Machine-learning estimates, not calculations

Task: estimate the surrogate r2SCAN+rVV10 result for the β-Co(100)/ScPd₃(100) interface.
Answer: ideal work of separation 3.6 J m-2

Task: estimate the surrogate r2SCAN+rVV10 result for the Co₂Si(101)/TlI(111) interface (remark: this method failed a lab check: work of separation).
Answer: ideal work of separation 1.2 J m-2

Task: estimate the surrogate r2SCAN+rVV10 result for C2/c Y2SiO5(10-1) on R-3m AgScO2(01-12).
Answer: ideal work of separation 1.1 J m-2

Q: What does surrogate r2SCAN+rVV10 give for the AuSn₄(001)/TaN(101̄0) [P6̄m2] interface?
A: The ideal work of separation is 0.9 J m-2.